Q: What does ML-r²SCAN+rVV10 give for CoPt3Cu (R3m)?
A: The G is 94 GPa.

Q: What does ML-r2SCAN give for the Ta-V-Mo compound Ta₃V₈Mo (P3m1)?
A: The G is 73 GPa.